Estimated by a model fitted to DFT

At the ML-estimated HSE06 level, a C–Ti defect pair (C_As–Ti_Ga) in zinc blende GaAs (remark: shallow levels aren't counted) shows a transition level ε(0/-) measured from the VBM of 0.98 eV.
At the surrogate HSE06 level, a Zn–Zn defect pair (Zn_Y–Zn_Y) in cubic Y₂O₃ (remark: shallow levels aren't counted) shows a transition level ε(-/2-) measured from the VBM of 1.59 eV.
At the ML-predicted HSE06 level, a Cu–Mg defect pair (Cu_Zr–Mg_Zr) in ordered Hf₀.₅Zr₀.₅O₂ (Pc, monoclinic) (ordered alloy phase) (remark: shallow levels aren't counted) shows a transition level ε(2-/3-) measured from the VBM of 1.72 eV.
At the ML-HSE06 level, a B–S defect pair (B_Al–S_O) in α-Al₂O₃ (remark: shallow levels aren't counted) shows a transition level ε(2+/0) measured from the VBM of 1.92 eV.
According to ML-estimated HSE06, Mg on B's site next to Y on B's site in BN (F-43m) (remark: shallow levels aren't counted) has a transition level ε(2+/+) measured from the VBM of 0.04 eV.
At the ML-HSE06 level, interstitial H next to interstitial Ni in C (Fd-3m) (remark: shallow levels aren't counted) shows a transition level ε(+/0) measured from the VBM of 2.03 eV.
According to ML-estimated HSE06, Zr on In's site next to interstitial Co in bixbyite In2O3 (Ia-3) (remark: shallow levels aren't counted) has a transition level ε(3+/2+) measured from the VBM of 1.56 eV.
According to ML-predicted HSE06, a Re–F defect pair (Re_Ge–Fᵢ) in zinc blende Si₀.₅Ge₀.₅ (ordered alloy phase) (remark: shallow levels aren't counted) has a transition level ε(2+/+) measured from the VBM of 0.26 eV.